Machine-learning estimates, not calculations

Fm-3m Al(110) on Fm-3m AgBr(110)
functional: surrogate r2SCAN+rVV10
remark: this method failed a lab check: work of separation
separation work: 1.05 J m⁻²